formula & space group & case & method & remark & result \\
\hline
In0.375Ga0.625As0.3125P0.6875/aluminum arsenide heterojunction, strained to GaAs (001) & - & - & ML-HSE06 + SOC & this method failed a lab check & hole barrier from In0.375Ga0.625As0.3125P0.6875 into AlAs 0.29 eV \\
Mg3ZnSb3P & P1 & - & ML-HSE06 hybrid DFT & - & ε_inf 11.9 \\
orthorhombic calcium orthostannate (010) on a fcc copper(110) substrate, fit 2 & - & - & ML-r2SCAN+rVV10 & this method failed a lab check & work of separation 1.88 J m-2 \\
amorphous Co71Hf29 oxide & - & - & ML-r2SCAN meta-GGA & a learned potential made the glass & static dielectric constant ε0 15.8 \\
Nb8CN6F & P3m1 & - & ML-r2SCAN meta-GGA & - & shear modulus of elasticity 153 GPa \\
ferroelectric perovskite CdTiO3 & Pna21 & hydrogen at an interstitial site (H_i) & an ML model of the study of a defect (r2SCAN, against HSE06's band edges) & further charges may be stable & ΔEf of the defect at midgap under optimal growth conditions for its formation 0.12 eV \\
Sm2Rh3Si & R-3m & - & ML-r2SCAN meta-GGA & - & bare plasma frequency ωpl 4.47 eV \\
LiCaLaH6 & P3 & interstitial Li & ML-r2SCAN with HSE06 band edges & further charges may be stable & (+/0) thermodynamic transition level above the valence band edge 3.62 eV \\
LiBO2 & Pna21 & (100) surface & ML-r2SCAN meta-GGA & - & surface energy σ 0.89 J m-2 \\
BiSc3(BO3)4 & C2/c & - & ML-r2SCAN meta-GGA & - & bulk modulus 157 GPa \\
(110)-oriented ReIr3 surface & Pm-3m & - & ML-r2SCAN meta-GGA & - & E_vac − EF 4.91 eV \\
Cr(110) on V2O5(001) (shcherbinaite structure) & - & - & ML-r2SCAN+rVV10 & this method failed a lab check & work of separation 2.62 J m-2 \\
bcc Ta & - & isolated Al impurity & ML-r2SCAN meta-GGA & - & solution energy relative to the elemental solute -0.41 eV \\
tetragonal dimolybdenum nitride (001) on a L12 VRh3(111) substrate & - & - & ML-r2SCAN+rVV10 & this method failed a lab check & work of separation 4.06 J m-2 \\
Ag7Zn2Ga & C2/c & - & ML-HSE06 hybrid DFT & - & estimated electronic band gap 0.00 eV \\
amorphous Si60B30Y10 oxynitride with 60% N & - & - & ML-r2SCAN+rVV10 & a learned potential made the glass & formation energy per atom (E_form) -1.77 eV per atom \\